ordered Mg$_{1.5}$Zn$_{10.5}$Zr$_3$Ta (space group #123); ML-r2SCAN meta-GGA; ΔE$_f$ -0.2 eV atom⁻¹
Ba$_2$SrAg$_3$Cu$_3$Si$_3$Te$_{12}$ (space group #1); ML-r²SCAN+D4; ΔE$_f$ -0.6 eV atom⁻¹
C$_7$H$_{11}$N$_3$O$_4$ (space group #4); ML-r²SCAN+rVV10; ΔE$_f$ -0.4 eV atom⁻¹
TmFe3Si2 (space group P6/mmm, No. 191); ML-r2SCAN meta-GGA; ΔE$_f$ -0.5 eV atom⁻¹
Ca$_2$PtO$_4$ (space group #55); ML-HSE06 hybrid DFT; ΔE$_f$ -2.1 eV atom⁻¹
C$_5$H$_4$O$_3$ (space group #71); ML-r²SCAN+rVV10; ΔE$_f$ -0.5 eV atom⁻¹
Co$_2$RhSi (space group #216); ML-r2SCAN meta-GGA; ΔE$_f$ -0.3 eV atom⁻¹
MnYN$_2$ (space group #26); ML-r2SCAN meta-GGA; ΔE$_f$ -1.2 eV atom⁻¹